A fitted model's guesses for materials that may not exist (not calculations).

formula	symmetry	system	theory	specific surface energy [J/m2]
beryllium tin phosphide BeSnP2	P-4m2	(112) slab	ML-r²SCAN	0.97